Q: What does ML-DFT-r2SCAN give for cubic S4TaTl3 (I-43m)?
A: The shear modulus is 6.3 GPa.

Q: What does ML-DFT-r2SCAN give for orthorhombic F12Hg4MgNi3 (Pnma)?
A: The static permittivity is 11.2.

Task: estimate the ML-r2SCAN with HSE06 band edges result for N(i) in orthorhombic BN2Sc (Pna21) (remark: further charges may be stable).
Answer: transition level above valence band (+1/0) 0.99 eV

Q: What does ML-DFT-r2SCAN give for rhombohedral AlCo4P3 (R3)?
A: The energy of formation is -0.50 eV/atom.